Formula, Symmetry, Method, Remark, Result
Cu3Au2, P42/mnm, ML-r2SCAN, -, intrinsic resistivity at 300 K 4.3 uOhm cm
Mg2GeI6, P-31m, ML-r2SCAN+rVV10, without LO-TO splitting, highest optical phonon frequency at Γ 244 cm-1